Estimates, from a fitted model

Each compound, then its ML-estimated melting point [K]
Ge₇Ru₃: 1490
Ge₂H₂O₃: 503
Na₃TaSe₄ (No. 217): 1001
Rb₄Ni₅Ge₂: 906
Si₀.₅Al₀.₅Ru: 2180
CS: 217
ErPd₆Ga₆: 1369
Ba₂FeAu₄: 1113